Properties predicted by machine learning

When monolayer WSi2N4 on IrO2(110) is calculated with ML-r2SCAN+rVV10, the ideal work of separation (unrelaxed) is 0.55 J/m².

We ran ML-DFT (r2SCAN) on amorphous Ca46Ti42W12 oxide (remark: a learned potential made the glass) and found that its static relative permittivity ε_r is 17.8.

We ran ML-DFT (r2SCAN) on amorphous SiO2/HfO2 with an oxide layer of 50% Mo and 50% P (remark: a learned potential made the glass; this method failed a lab check; the HfO2 is largely crystalline) and found that its threshold voltage shift ΔV_th is -0.358 V.

When P63mc GaN(0001)A on Im-3m W(110) is calculated with ML-r2SCAN+rVV10 (remark: this method failed a lab check), the work of separation W_sep is 4.36 J/m².

When a (131) slab of orthorhombic SrW5Si3 (Cmmm, no. 65) is calculated with ML-DFT (r2SCAN), the γ_surf is 1.96 J/m².

When a ScPd/ZnO(000-1) Schottky contact is calculated with ML-DFT (r2SCAN), the interface energy E_int is -3.93 J/m².

We ran ML-DFT (r2SCAN) on amorphous B32Bi2Fe66 (remark: a learned potential made the glass) and found that its mass density (ρ) is 7.29 g/cm3.

We ran ML-DFT (r2SCAN) on tetragonal Al4Cu (P4/nbm, no. 125) and found that its bulk modulus is 93 GPa.

When rhombohedral Sr7Sc16Te30Se (R32, no. 155) is calculated with ML-r2SCAN+rVV10 (remark: without LO-TO splitting), the ω_max(Γ) is 265 cm-1.

When the (100) surface of VCoAs (Pnma) is calculated with ML-DFT (r2SCAN), the WF is 3.66 eV.

When the AlAs0.5P0.5–Al0.5625Ga0.4375As0.4375Sb0.5625 heterointerface grown on GaAs(001) is calculated with ML-HSE06 with spin–orbit coupling (remark: this method failed a lab check), the conduction band offset of the second layer with respect to the first layer is 0.35 eV.

We ran ML-r2SCAN+rVV10 on amorphous Pb0.55La0.45O1.225 (remark: a learned potential made the glass) and found that its Young's modulus E is 42.6 GPa.